triclinic Ag2PdSnF8 (P-1, no. 2), (100) surface; ML-r2SCAN; surface energy γ: 0.23 J/m2